Estimates, from a fitted model

# ML-estimated melting temperature T_m [kelvin]; ML-estimated Debye temperature [K]; ML-estimated atomic volume [Å³ per atom]
CaO$_{2}$: 1671, 556, 12.15
MnZr (space group Pnma, No. 62): 1606, 335, 17.28
KRb2I3: 845, 112, 47.7
BeY$_{2}$ (space group Pnma, No. 62): 1354, 303, 24.3
Rb2AlGaSe4: 1070, 168, 30.4
H$_{2}$OS: 280, 252, 12.16
GeTi$_{5}$: 1799, 413, 16.76
Cl$_{3}$CoO$_{9}$: 455, 268, 14.29
BrCl: 219, 128, 30.6
HfRu$_{2}$: 2343, 311, 16.01
MnPt$_{19}$: 1862, 240, 15.13
CoPdSn: 1238, 275, 15.20
CsRb9Sc3CdBr21: 914, 140, 36.4
Pb$_{2}$S$_{7}$: 835, 188, 23.9
Ba$_{11}$O$_{26}$Ta$_{6}$ (space group P$\bar{1}$, No. 2): 2012, 284, 17.50
Mn$_{0.4}$Fe$_{0.6}$CoSi: 1512, 510, 11.35
Y4As3In3S15: 1162, 266, 22.8
In$_{2}$Ni$_{2}$O$_{5}$: 1999, 441, 11.17